Machine-learning estimates, not calculations

The Ca_Si-Sn_Si pair in α-quartz SiO2 [P3221] was studied in estimated HSE06 (remark: shallow levels aren't counted), where its ε(+2/+1) referenced to the valence band edge equals 0.21 eV.
A complex of Pd at a Si site and a vacant C site in 4H-SiC [P63mc] was studied in ML-estimated HSE06 (remark: shallow levels aren't counted), where its +2/+1 ionization level above the VBM equals 0.19 eV.
Nb on Zr's site next to interstitial N in monoclinic ZrO2 [P21/c] was studied in estimated HSE06 (remark: shallow levels aren't counted), where its thermodynamic 0/-1 level above the valence band equals 3.27 eV.
Within ML-HSE06, the Cl interstitial and Sc at a site normally held by C on neighbouring sites in diamond (remark: shallow levels aren't counted) is found to have a ε(-1/-2) referenced to the valence band edge of 5.11 eV.
The Ga_Ti-Cu_i pair in anatase TiO2 was studied in ML-HSE06 (remark: shallow levels aren't counted), where its ε(+1/0) above the valence band maximum equals 2.25 eV.
Within ML-HSE06, C on O's site next to P on Mg's site in rock-salt MgO (remark: shallow levels aren't counted) is found to have a thermodynamic charge transition level (+5/+3) from the valence band of 1.25 eV.
Within ML-predicted DFT-HSE06, a defect pair of Cl in an interstitial position and vanadium in an interstitial position in Si (remark: shallow levels aren't counted) is found to have a donor level (0/+) above E_v of 0.73 eV.
An Al_i interstitial beside Sc in place of one Al atom in zinc-blende AlAs [F-43m] was studied in estimated HSE06 (remark: shallow levels aren't counted), where its ε(+3/+1) − E_V equals 0.91 eV.
The Li_Hf-Cu_i pair in monoclinic HfO2 was studied in ML-HSE06 (remark: shallow levels aren't counted), where its transition level for -2/-4 relative to the VBM equals 5.67 eV.
Hf on B's site next to a vacancy of N in cubic BN was studied in ML-HSE06 (remark: shallow levels aren't counted), where its location of ε(+3/+2) above the valence band edge equals 0.12 eV.
Within ML-HSE06, an iron interstitial beside titanium substituting for gallium in wurtzite GaN (remark: shallow levels aren't counted) is found to have a transition level above valence band (+1/0) of 2.79 eV.
Within ML-predicted HSE06, the C_Si-Fe_Si pair in hafnon, HfSiO4 (remark: shallow levels aren't counted) is found to have a (+1/0) level measured from the valence band maximum of 1.19 eV.
The Te_O-Zr_Ge complex in rutile GeO2 was studied in ML-estimated HSE06 (remark: shallow levels aren't counted), where its transition level above valence band (+4/+2) equals 0.59 eV.
Within ML-HSE06, a Sc_In substitution beside Be at an In site in bixbyite In2O3 (remark: shallow levels aren't counted) is found to have a thermodynamic +1/0 level above the valence band of 0.96 eV.
A single Nb atom replacing Al and an interstitial H atom side by side in theta-Al2O3 [C2/m] was studied in ML-HSE06 (remark: shallow levels aren't counted), where its transition level above valence band (+1/0) equals 3.94 eV.
A nearest-neighbor pair of a Li_Hf substitution and C at a Zr site in HfZrO4 [Pc] (an ordered alloy) was studied in ML-estimated HSE06 (remark: shallow levels aren't counted), where its -3/-5 charge-state transition energy above the VBM equals 4.84 eV.